Surrogate-model predictions

ML-estimated r2SCAN+rVV10 run on P6̄m2 MoC(112̄0)/Pm3̄m ScAl₃(110) finished: work of separation = 3.17 J/m²
ML-estimated r2SCAN+rVV10 run on I4₁md TaP(101)/I4₁/amd HfSiO₄(100) (remark: this method failed a lab check: work of separation) finished: work of separation = 1.43 J/m²
ML-estimated r2SCAN+rVV10 run on In(101)/CaMoO₄(001) interface (remark: this method failed a lab check: a work of adhesion's change between two substrates) finished: work of separation = 0.38 J/m²
ML-estimated r2SCAN+rVV10 run on K(110)/polar orthorhombic hafnia-structured HfO₂(100) interface (remark: this method failed a lab check: a work of adhesion's change between two substrates) finished: work of separation = 0.82 J/m²
ML-estimated r2SCAN+rVV10 run on Fm3̄m LaS(100)/I4/m Ti₅Se₄(110) finished: work of separation = 0.96 J/m²
ML-estimated r2SCAN+rVV10 run on Pm3̄m Ni₃Ge(111)/P3̄m1 SrMg₂Bi₂(101̄1) (remark: this method failed a lab check: work of separation) finished: work of separation = 1.46 J/m²
ML-estimated r2SCAN+rVV10 run on R3̄c LaCuO₃(011̄2)/I4̄2d ZnSnP₂(100) (remark: this method failed a lab check: work of separation) finished: work of separation = 3.69 J/m²
ML-estimated r2SCAN+rVV10 run on Fm3̄m YB₁₂(110)/Fd3̄m Ca₂Nb₂O₇(110) (remark: this method failed a lab check: work of separation) finished: work of separation = 1.43 J/m²
ML-estimated r2SCAN+rVV10 run on Fm3̄m TiC(100)/Pnma ThSe₂(100) (remark: this method failed a lab check: work of separation) finished: work of separation = 0.43 J/m²
ML-estimated r2SCAN+rVV10 run on Fm-3m Co2MnGa(110) on P21/c Pt5Se4(001) finished: work of separation = 2.19 J/m²
ML-estimated r2SCAN+rVV10 run on Pm3̄m NiAl(110)/Pnma SnS(100) (remark: this method failed a lab check: work of separation) finished: work of separation = 0.86 J/m²
ML-estimated r2SCAN+rVV10 run on P6/mmm TiB₂(101̄1)/I4₁/amd Sn(100) finished: work of separation = 1.83 J/m²